Neural-network predictions for known or invented materials

| Crystal | Symmetry | Case | Theory | Remark | Result |
|---|---|---|---|---|---|
| orthorhombic VInO2 | Pmmm, no. 47 | - | ML-HSE06 with spin-orbit coupling | - | predicted band gap 0.00 eV |
| orthorhombic Gd2Pt | Pnma, no. 62 | (201) face | ML-r2SCAN | - | work function 3.07 eV |
| amorphous gallium germanium oxide (Ga0.65Ge0.35O1.675) | - | - | ML-r2SCAN+rVV10 | a learned potential made the glass | density 4.85 g/cm³ |
| fcc gold | - | dilute solid solution of zirconium | ML-r2SCAN | - | heat of solution from its element -1.84 eV |